Machine-learning estimates (not first-principles results)

- La2Ca2Pt in P-3m1, no. 164: ML-r2SCAN+rVV10 elastic constant (C44) 12.3 GPa
- Sn4Mn in I4/m, no. 87: ML-DFT (r2SCAN) elastic constant (C44) 16.9 GPa
- Sr6Mn3RuO14 in Amm2, no. 38: ML-r2SCAN+U elastic constant (C44) 76.9 GPa
- Y2Hf2O5Se2 in I4/mmm, no. 139: ML-DFT (r2SCAN) elastic constant (C44) 35.3 GPa
- TiPdAg in P-6m2, no. 187: ML-DFT (r2SCAN) elastic constant (C44) 25.3 GPa
- Co3B7O13F in R3c, no. 161: ML-DFT (r2SCAN) elastic constant (C44) 93.7 GPa
- LaPdPtSi2 in I-4m2, no. 119: ML-DFT (r2SCAN) elastic constant (C44) 75.6 GPa
- Ca2ScAu8 in P4/mmm, no. 123: ML-DFT (r2SCAN) elastic constant (C44) 31.9 GPa